- melt-quenched amorphous As₃₈Si₁₂Sb₃₆Se₁₄: ML-r2SCAN+D3 (remark: a learned potential made the glass) predicted bandgap energy with band tails omitted 1.18 eV
- amorphous S40Al31Ge29 oxide: ML-r2SCAN+rVV10 (remark: a learned potential made the glass) density (d) 3.07 g cm⁻³
- melt-quenched amorphous Si₀.₆₄Sr₀.₃₆O₀.₈₇₂N₀.₅₁₂: an ML model of a learned potential mass per unit volume 3.43 g cm⁻³
- melt-quenched amorphous 69.1HfO₂–26.2TiO₂–4.7Sc₂O₃ (mol%): ML-r²SCAN (remark: a learned potential made the glass) static dielectric constant ε_0 21.3
- orthorhombic Nb₂O₁₂Sb₃V (Pnna, No. 52): ML-r2SCANh ion-clamped dielectric constant 5.32
- Ba4MgSi2Sb6 (Fddd), (011) surface, from the bulk band edges: ML-HSE06 ionization potential 3.60 eV
- tetragonal InN₂Y (P4̄m2, No. 115), calculated at 300 K: ML-r²SCAN k_L (no isotope scattering) 52 W/(m·K)
- amorphous C73P15B12 oxynitride with 53% N: ML-r2SCAN with HSE06's shift (remark: a learned potential made the glass; this method failed a lab check) predicted E_g (Tauc) 3.77 eV
- monoclinic AlBeLuO₄ (P2₁/m, No. 11): ML-r²SCAN high-frequency dielectric constant ε_∞ (r2SCAN) 3.45
- tetragonal FrK₂TaTe₄ (I4̄2m, No. 121), temperature: 300: ML-r2SCAN+rVV10 isotope-pure κ_ph at T = 300 K, averaged over directions (BTE, r2SCAN) 0.298 W/(m·K)
- rhombohedral Bi₂O₂S (R3̄m, No. 166): ML-r2SCAN and r2SCAN+rVV10 static dielectric constant 97
- orthorhombic ClO₂SbSr(1 1 0) surface (Cmcm, No. 63): ML-r²SCAN surface formation energy 0.55 J/m^2